However they are worded, all statements below give machine-learned estimates of the named method's results, not calculations or measurements. Some random noise has been added.

With the ML-predicted HSE06 hybrid DFT functional, the association energy (positive means attraction) for neutral defects for the (Sn_{Ge} + Ag_{Si}) complex in zinc-blende SiGe (alloy in an ordered configuration) works out to 0.1 eV.
If ML-predicted HSE06 hybrid DFT is used for diamond cubic Si (Fd-3m) containing Ti at an interstitial site attached to a dopant-vacancy complex of composition AlV (remark: all defects neutral), the resulting binding energy of the added interstitial is about 2.2 eV.
At the ML-predicted HSE06 hybrid DFT level, the binding energy (neutral pair from neutral constituents, > 0 is attractive) for a pair made of Au on a lattice site and the Mo interstitial (Au_Ge–Mo_i) in diamond-cubic Ge (Fd-3m) is 1.8 eV.
The ML-predicted HSE06 hybrid DFT number for the interstitial-to-cluster binding energy of a vacancy decorated with one As on adjacent substitutional sites in diamond-cubic Ge (Fd-3m) with the Ru interstitial attached (remark: all defects neutral) is about 3.8 eV.
In this work, the interstitial-to-cluster binding energy for the dopant-decorated vacancy Se3V in Ge with Mo at an interstitial site attached (remark: all defects neutral) at the ML-predicted HSE06 hybrid DFT level is about 2.2 eV.
Based on ML-predicted HSE06 hybrid DFT, the binding energy (positive if they attract) (between neutral defects) for B on Ge's site next to interstitial Zr in diamond-cubic Ge (Fd-3m) is estimated at about 1.5 eV.
[ML-predicted HSE06 hybrid DFT] The sequential binding energy (energy with which the preformed neutral cluster holds one further neutral interstitial) for a single Sc interstitial held at a cluster of three Sb substituted next to a vacancy in diamond cubic Si (Fd-3m) is about 2.0 eV.
Next is a pair made of Si-site Cd and Si-site P in zinc blende Si0.5Ge0.5 (ordered alloy), where ML-predicted HSE06 hybrid DFT puts the E_bind for neutral pair from neutral constituents (energy released on pairing) at 1.2 eV.
The complex binding energy (neutral pair from neutral constituents, positive if bound) for nitrogen on the silicon site next to interstitial iron (N_Si–Fe_i) in zinc blende Si0.5Ge0.5 (an ordered alloy), according to ML-predicted HSE06 hybrid DFT, is 1.70 eV.
With ML-predicted HSE06 hybrid DFT, the full dissociation energy (cost of separating the cluster into a vacancy and individual dopants, all neutral) for the vacancy-centred PSn3V cluster in diamond-cubic Ge (Fd-3m) is about 3.1 eV.
The interstitial trapping energy for the vanadium interstitial added to a complex of one vacancy and three C on adjoining lattice sites in Si (remark: all defects neutral), according to ML-predicted HSE06 hybrid DFT, is 3.7 eV.
The ML-predicted HSE06 hybrid DFT interstitial trapping energy for diamond cubic Si (Fd-3m) containing one Pd atom in an interstitial position attached to a vacant site bordered by four Be in substitutional positions (remark: all defects neutral) is 2.1 eV.
ML-predicted HSE06 hybrid DFT puts the total cluster binding energy for the vacancy-dopant cluster Ga3PV in Ge (remark: all defects neutral) at 3.04 eV.
What does ML-predicted HSE06 hybrid DFT give for the binding energy (positive if they attract) (between neutral defects) of the Sr–Ta complex (Sr_Ge–Ta_i) in zinc blende SiGe (F-43m, no. 216, ordered alloy phase)? 2.4 eV.
ML-predicted HSE06 hybrid DFT puts the pairing energy for neutral defects (positive = bound) for $\mathrm{C_{i}}$-$\mathrm{Mn_{Ge}}$ in diamond-cubic Ge (Fd$\bar{3}$m) at about 2.6 eV.
The ML-predicted HSE06 hybrid DFT prediction for the cumulative binding energy of the vacancy-centred S2N2V cluster in diamond cubic Si (Fd-3m) (remark: all defects neutral) is 10.32 eV.
